According to an ML model of a dielectric-dependent hybrid+SOC, the interface of KNbO$_{3}$ with KNb$_{0.25}$Ta$_{0.75}$O$_{3}$, coherently strained to (001)-oriented KTaO$_{3}$ (remark: this method failed a lab check) has a conduction band discontinuity ΔE$_{c}$ (positive if higher in the second layer) of 0.42 eV.

According to ML-r2SCAN+rVV10, a LaNaSe$_{2}$(0 0 1) slab (C2/m, no. 12) has a specific surface energy of 0.48 J/m2.